Task: estimate the ML-r2SCAN+U result for the strontium lutetium oxide Sr3Lu2O7 (I4/mmm).
Answer: interband ε2 (0.75 eV) 9.8

Q: What does ML-r²SCAN give for the calcium tantalum tungsten carbide Ca8Ta3W4C15 (C2/m)?
A: The interband ε2 (0.75 eV) is 12.3.

Task: estimate the ML-r²SCAN result for the platinum copper boride PtCuB (Fdd2).
Answer: interband ε2 (0.75 eV) 37.4

Q: What does ML-r²SCAN give for Sn2Na2SbSe4 (C2/m)?
A: The interband ε2 (0.75 eV) is 6.7.